Compound	Functional	Remark	Electron barrier [eV]
PtO2(110) covered by NiB(110)	ML-r2SCAN+rVV10 with HSE06 band edges	this method failed a lab check	0.99
ZnSe(110) covered by Ni3Se2(01-12)	ML-r2SCAN+rVV10 with HSE06 band edges	this method failed a lab check	1.05
TaVO5(100) covered by Ta(110), coincidence cell 2	ML-r2SCAN+rVV10 with HSE06 band edges	this method failed a lab check	0.04
ZnSb2O6(100) covered by IrSi(101)	ML-r2SCAN+rVV10 with HSE06 band edges	this method failed a lab check	-0.27
Pbcn Mo2C(010) on Immm Rb2PtS2(011)	ML-r2SCAN+rVV10 with HSE06 band edges	this method failed a lab check	0.51
Li3As(0001) covered by Pt(111)	ML-r2SCAN+rVV10 with HSE06 band edges	this method failed a lab check	0.19
P42/mnm IrO2(100) on P-3m1 CaMg2Bi2(10-11)	ML-r2SCAN+rVV10 with HSE06 band edges	this method failed a lab check	0.93
Pmmn Cu3Ge(100) on P42/mnm ZnSb2O6(100), fit 3	ML-r2SCAN+rVV10 with HSE06 band edges	this method failed a lab check	-0.25